Surrogate-model predictions

According to ML-HSE06, a complex of Ti substituting for Ga and interstitial Cu in beta-Ga2O3 (remark: shallow levels aren't counted) has an energy of the +1/-1 transition above the valence band top of 4.11 eV. According to ML-HSE06, interstitial S carrying total charge -2 in BeO (space group P63mc) (wurtzite) has a migration barrier of 1.24 eV. According to ML-predicted HSE, O-site S complexed with an interstitial vanadium atom in baddeleyite-type HfO2 (remark: shallow levels aren't counted) has a (0/-) charge transition level below the CBM of 0.93 eV. At the ML-estimated HSE06 level, O on Si's site next to interstitial H in silicon shows a pair binding energy at total charge +1 of 2.12 eV.